interface of In0.4375Al0.5625As with GaAs0.4375P0.1875Sb0.375 on a (110) InP substrate by ML-HSE06 + spin-orbit coupling (remark: this method failed a lab check) => electron barrier from In0.4375Al0.5625As into GaAs0.4375P0.1875Sb0.375 -0.21 eV
interface of InAs0.5P0.5 with InP on a (001) GaP substrate by ML-HSE06 + spin-orbit coupling (remark: this method failed a lab check) => electron barrier from InAs0.5P0.5 into InP 0.22 eV